# Learned estimates of DFT results for possibly hypothetical materials

compound  symmetry  case  functional  remark  result
amorphous La$_{0.8}$Ti$_{0.2}$O$_{1.6}$/4H-SiC heterojunction  -  -  ML-r2SCAN with hybrid band edges  a learned potential made the glass; this method failed a lab check  electron barrier 0.30 eV
(021) monoclinic SrY$_{2}$F$_{8}$ surface  C2/m  -  ML-r2SCAN meta-GGA  -  surface energy 0.59 J/m2
bilayer VRuTe4  -  -  ML-r2SCAN+rVV10  this method failed a lab check  work of separation 0.383 J/m²
Ba2YScS5  Cmc21  neutral Sc vacancy, Sc-rich  ML-r2SCAN+rVV10  -  formation energy 8.44 eV
ZrCo2SiC  Cmcm  (010) surface  ML-r2SCAN meta-GGA  -  surface energy 2.38 J/m2
hexagonal La$_{10}$Sc$_{5}$Si$_{6}$P$_{3}$O$_{39}$  P6$_{3}$/m  -  ML-r2SCAN, quasi-harmonic to first order  -  mean linear thermal expansion at 300 K by r2SCAN 6.7 10⁻⁶/K
orthorhombic CsVO$_{2}$(NO$_{3}$)$_{2}$  P2$_{1}$2$_{1}$2$_{1}$  -  ML-r2SCAN meta-GGA  -  electron effective mass 9.4 m_e
orthorhombic disodium oxalate  Pbam  -  ML-r2SCAN meta-GGA  without LO-TO splitting  highest zone-center phonon 1722 cm-1
In0.375Ga0.625As0.8125Sb0.1875/GaAs0.5625P0.4375 on GaAs(001)  -  -  ML-HSE06 with spin–orbit coupling  this method failed a lab check  hole barrier from the first layer into the second 0.58 eV
AlInP$_{2}$(100) [zincblende (110)] grown on GaSb(111)A  -  -  ML-r2SCAN+rVV10 with HSE06 band edges  -  valence offset (film less substrate) -1.02 eV
monolayer SnSe on Ir(100)  -  -  ML-r2SCAN+rVV10 with HSE06 band edges  this method failed a lab check  electron barrier 0.59 eV
amorphous cobalt-niobium-iron-boron (56 at.% Co, 6 at.% Nb, 6 at.% Fe and 32 at.% B)  -  -  ML-r2SCAN meta-GGA  a learned potential made the glass  formation energy -0.07 eV/atom
Mg2Si2NP3  C2  -  ML-r2SCAN meta-GGA  -  static dielectric constant 10.2
amorphous Si$_{36.2}$Ca$_{2.3}$O$_{35}$N$_{26.4}$  -  -  ML-r2SCAN+rVV10  a learned potential made the glass  density 2.68 g/cm³
(111) triclinic C$_{30}$H$_{20}$Cl$_{2}$ surface  P$\bar{1}$  -  ML-r2SCAN+rVV10  -  ionization potential 5.15 eV
Zn3Sb2O6  Pbam  (121) surface  ML-r2SCAN meta-GGA  -  ionization potential 6.14 eV